Cu1 Ir1 Ni1 in #107 by ML-DFT-r2SCAN -> estimated band gap 0.0 eV
cubic CsF(100) grown on tetragonal NbGa3(001) by ML-r2SCAN+rVV10 (remark: this method failed a lab check) -> ideal work of separation 0.6 J/m2
(100)-oriented As2 Te2 Zr7 surface in #44 by ML-RPBE -> RPBE-calculated oxygen adsorption energy ΔE_O* -3.1 eV
B2 Ni3 Pt2 in #12 by ML-DFT-PBEsol -> compression modulus 252 GPa